Output of a DFT surrogate for possibly hypothetical materials (not first-principles results):

According to ML-r²SCAN+rVV10, non-crystalline 62.2Al2O3·20.2SiO2·5.9B2O3·11.8CaO (remark: a learned potential made the glass) has a Young's modulus of 124 GPa.
According to ML-r²SCAN, AgBi2F11 in Ibam, orthorhombic has a shear modulus of 15 GPa.
According to ML-r²SCAN with hybrid band edges, Be0.9Tb0.1O1.05 on a 4H-SiC substrate (remark: a learned potential made the glass; this method failed a lab check; 4f levels left out) has an electron barrier of 1.7 eV.
At the ML-r²SCAN level, EuPtSi in P213, cubic shows a formation energy of -1.1 eV/atom.
At the ML-r²SCAN level, SrCa3LaYPt8Cu3Te6 in I4/mmm, tetragonal shows a formation energy of -1.0 eV/atom.
At the ML-r²SCAN+rVV10 with HSE06 band edges level, SrY2O4(100) on top of BeSe(100) shows a valence offset (film less substrate) of -2.0 eV.
According to ML-r²SCAN+U, BaNi3(CO3)4 in R32, rhombohedral has a shear modulus of 38 GPa.
At the ML-r²SCAN level, BaCo2Ge2 in I4/mmm shows a bulk modulus of 58 GPa.
According to ML-r²SCAN, La3YS4 in Cmmm, orthorhombic (remark: without LO-TO splitting) has a highest zone-center phonon of 284 cm-1.
At the ML-r²SCAN with HSE06's shift level, amorphous Si69Zr24Mo7 oxynitride with 21% N (remark: a learned potential made the glass; this method failed a lab check) shows an estimated Tauc gap of 4.1 eV.
According to ML-r²SCAN and r²SCAN+rVV10, Y2SnTe4 in P31m, trigonal has an electronic permittivity of 11.
According to ML-RPBE, the (116) surface of Pd4CuZn3 in I4/mmm has an adsorption energy of CO by RPBE of -1.0 eV.
At the ML-GGA-PBEsol level, YCuAl in P-6m2, hexagonal shows a bulk modulus of 82 GPa.
At the ML-r²SCAN+rVV10 level, non-crystalline Sc46Se54 (remark: a learned potential made the glass) shows a density of 4.3 g/cm³.
At the ML-r²SCAN+rVV10 level, K2GaAlSe4 in C2/c, monoclinic shows an electron effective mass of 0.4 m_e.
According to ML-r²SCAN+rVV10, non-crystalline 49.2SiO2·33.5ZrO2·11.7B2O3·5.6SrO (remark: a learned potential made the glass) has a formation energy of -3.1 eV/atom.